These calculated values have been blurred a little, so none is exact

Task: estimate the approximate r2SCAN result for migration of interstitial Ag in YF3 in Pnma (orthorhombic, charge +1).
Answer: long-range migration barrier (along [0 1 0]) 1.24 eV

Task: estimate the approximate HSE06 result for interstitial P atoms carrying total charge +5 in CaF2 in Fm-3m (fluorite-type) (remark: 7 of the search's elastic bands or relaxations gave no result, which could hide a lower path; In r2SCAN a form with the displaced host atom further from the guest, or the host further rearranged, lies up to 0.1 eV below the lowest compact form; In r2SCAN the search met a form with two or more host atoms on other elements' sites, 2.6 eV under the path's top).
Answer: hopping barrier for long-range diffusion (in all three dimensions) 3.13 eV

Q: What does approximate HSE06 give for vacancy-mediated Zn diffusion in MgO in Fm-3m (rock-salt, on Mg's site, paired with a vacancy of Mg, charge -2) (remark: 1 of the search's elastic bands or relaxations gave no result, which could hide a lower path)?
A: The migration barrier (in all three dimensions) is 1.96 eV.

Task: estimate the approximate r2SCAN result for substitutional N on the O sublattice diffusing with a O vacancy carrying total charge +1 in wurtzite BeO.
Answer: hopping barrier for long-range diffusion (within the (0 0 1) plane) 2.38 eV